Formula; Space group; Method; Predicted energy band gap [eV]
orthorhombic La₄O₄S₃; Amm2, orthorhombic; ML-HSE; 3.41